Estimates, from a fitted model

Columns: ML-estimated formation enthalpy [eV/atom]; ML-estimated room-temperature thermal conductivity [W/mK]; ML-estimated volume per atom [Å³]; ML-estimated shear modulus G [gigapascals]; ML-estimated bulk modulus [GPa]
Y0.8Dy0.2O1.4H0.2: -3.61 2.12 13.53 70 140
rhombohedral PrOF: -4.15 5.1 15.11 59 120
FeAg2SiS4: -0.56 0.78 20.5 20.1 65
Au3N: 0.48 4.10 18.41 28.3 90
CoPb: 0.14 11.9 18.46 52 100
Li2WH2O5: -1.95 2.21 11.79 17.4 30
KSr10AgSe3S8: -2.16 1.37 27.6 27.3 48
CuRh: 0.03 59 12.83 69 190
Zn2Ir: -0.26 35.0 15.32 52 140
NaHoH4 (P-6, No. 174): -0.50 3.46 11.64 30.1 42
AgErO2: -2.52 5.8 15.92 35.9 120
Ga2GeO5: -2.16 6.3 11.76 66 130
MgTaNb7Ru: -0.06 14.7 17.80 56 170
Eu5Au3: -0.71 3.19 31.1 14.4 35
K2Ce4O9: -3.34 4.30 15.96 49.0 100
H4Mo: 0.14 29.1 6.42 43.5 100
Bi0.89Sn0.11: -0.01 6.4 32.8 11.5 37
MgPtS3: -0.83 5.7 18.65 36.6 74
PdIr2: 0.04 106 14.25 147 290
TlCl3 (R-3, No. 148): -0.81 0.79 28.5 6.4 13
Hg3As2: 0.06 2.28 25.1 14.5 43
Rh6Pt2Se11: -0.43 2.00 18.34 39.5 90
Ag2SeS2: -0.09 1.90 21.7 11.7 37
MnAg2O3: -1.01 2.09 12.36 30.2 110
ScTa2Ag: -0.03 24.4 18.64 52 130
Bi4CO4: -0.91 2.60 19.07 20.4 49
MgAl3: -0.04 148 18.04 27.6 62
PC3: 0.26 45.3 12.29 37.8 44
Hf0.87Al0.13: -0.14 13.2 21.5 55 110
Ga2GeS5: -0.80 3.06 22.5 22.1 36
InGa: -0.03 67 22.6 11.3 47
Ru0.95Fe0.05O2: -1.11 21.2 10.36 100 280